| Compound | Functional | Ec − EF at the interface [eV] |
|---|---|---|
| Pd (111)/WO₃ (001) stack | ML-r2SCAN+rVV10 with HSE06 band edges | 0.35 |
| Ni (001)/La-terminated La₂SiO₅ (010) stack | ML-r2SCAN+rVV10 with HSE06 band edges | 2.45 |
| Ag (111)/KBr (110) stack | ML-r2SCAN+rVV10 with HSE06 band edges | 2.35 |
| Cu(111) on CaO(110) (rock salt structure) | ML-r2SCAN+rVV10 with HSE06 band edges | 2.26 |
| Ag (001)/Al-terminated LiAlO₂ (101) stack | ML-r2SCAN+rVV10 with HSE06 band edges | 3.25 |
| Rh (001)/KCl (001) stack | ML-r2SCAN+rVV10 with HSE06 band edges | 2.60 |
| Cu₃Au (111)/WO₃ (−101) stack | ML-r2SCAN+rVV10 with HSE06 band edges | 0.03 |
| NiAl (110)/corundum-type Ga₂O₃ (0001) stack | ML-r2SCAN+rVV10 with HSE06 band edges | 0.93 |
| Ru(0001) on CaTiO3(001) (orthorhombic perovskite structure) | ML-r2SCAN+rVV10 with HSE06 band edges | 0.29 |
| Rh (111)/CaTiO₃ (100) stack | ML-r2SCAN+rVV10 with HSE06 band edges | 0.44 |
| Na (110)/Nb₂O₅ (100) stack | ML-r2SCAN+rVV10 with HSE06 band edges | 0.18 |
| V (110)/GaN (10−10) stack | ML-r2SCAN+rVV10 with HSE06 band edges | 0.95 |
| Au (001)/Y₂SiO₅ (−111) stack | ML-r2SCAN+rVV10 with HSE06 band edges | 3.73 |
| Pd(001) on NaF(110) (rock salt structure) | ML-r2SCAN+rVV10 with HSE06 band edges | 4.05 |
| Ni(001) on Al2SiO5(101) (andalusite structure) | ML-r2SCAN+rVV10 with HSE06 band edges | 2.90 |
| NiAl(110) on LaScO3(010) (orthorhombic perovskite structure) | ML-r2SCAN+rVV10 with HSE06 band edges | 2.77 |
| Co (0001)/Li₂O (111) stack | ML-r2SCAN+rVV10 with HSE06 band edges | 5.21 |
| Zn(0001) on Na2O(111) (antifluorite structure) | ML-r2SCAN+rVV10 with HSE06 band edges | 1.70 |
| Pb (001)/MgTiO₃ (10−14) stack | ML-r2SCAN+rVV10 with HSE06 band edges | 0.95 |
| Sr (111)/CaO (001) stack | ML-r2SCAN+rVV10 with HSE06 band edges | 1.41 |
| W (110)/Bi₂O₃ (010) stack | ML-r2SCAN+rVV10 with HSE06 band edges | 1.04 |
| Ba (110)/KBr (110) stack | ML-r2SCAN+rVV10 with HSE06 band edges | 0.56 |
| Na(110) on Sr-ended SrHfO3(101) (orthorhombic perovskite structure) | ML-r2SCAN+rVV10 with HSE06 band edges | 1.91 |
| Fe(110) on MgO(110) (rock salt structure) | ML-r2SCAN+rVV10 with HSE06 band edges | 2.78 |